Machine-learning estimates, not calculations

crystal, space group, case, functional, migration barrier [eV]
GeO2, "P42/mnm, tetragonal", "chromium interstitial migration, rutile, q = 0", ML-HSE, 1.03
Si3N4, "P63/m, hexagonal", "titanium interstitial migration, β-phase, q = +3", ML-estimated r²SCAN, 0.64
BeO, "P63mc, hexagonal", "migration of the S(O)–V(O) pair, wurtzite, q = +2", surrogate r²SCAN, 2.65
Ga2O3, "C2/m, monoclinic", "boron interstitial migration, β-phase, q = -1", ML-estimated HSE, 1.64
HfO2, Pca21, "Ag migration by the interstitial mechanism, polar orthorhombic, charge +2", ML-predicted HSE, 1.74
GaSb, "F-43m, cubic", "barium interstitial migration, zinc-blende, q = +2", ML-HSE, 1.42
SiC, "F-43m, cubic", "sulfur interstitial migration, 3C, q = -2", surrogate r²SCAN, 1.85
ZnO, P63mc, "Sr migration by the interstitial mechanism, wurtzite, charge +2", ML-estimated r²SCAN, 0.68